Approximate values from a learned model for possibly hypothetical materials (not calculations).

With ML-r2SCAN with HSE06 band edges, we obtain for the Pt(P) defect in tetragonal BeLiP (#129) (remark: further charges may be stable) a transition level below conduction band (0/-1) of 0.71 eV.
Calculations on the V(P) defect in tetragonal SnBeP₂ (#122) with ML-r2SCAN with HSE06 band edges (remark: further charges may be stable) yield a transition level below conduction band (0/-1) of 0.51 eV.
With ML-r2SCAN+rVV10 with HSE06 band edges, we obtain for Te on Cl's site in Sr2ICl3 (R-3m) (remark: further charges may be stable) a transition level below conduction band (0/-1) of 3.34 eV.
With ML-HSE06, we obtain for Ga vacancy in MgScGaS4 (Pnma) (remark: further charges may be stable) a transition level below conduction band (0/-1) of 1.95 eV.